Machine-learning estimates for materials that may not exist.

At the ML-r2SCAN with HSE06 band edges level, a native tungsten interstitial in cubic InW₄Se₈ (No. 216) (remark: further charges may be stable) shows an ε(0/-) − Ev of 1.0 eV. At the ML-HSE06 level, antisite cadmium on the sulfur sublattice in monoclinic CdTeS₃ (No. 14) (remark: further charges may be stable) shows an ε(0/-) − Ev of 1.9 eV. At the ML-DD-RSH-CAM level, a magnesium dopant on an yttrium site in tetragonal YAsO₄ (No. 141) (remark: further charges may be stable) shows an ε(0/-) − Ev of 2.4 eV. According to ML-r2SCAN+rVV10 with HSE06 band edges, a native boron interstitial in monoclinic Cs₃BAs₂ (No. 15) (remark: further charges may be stable) has an ε(0/-) − Ev of 1.4 eV.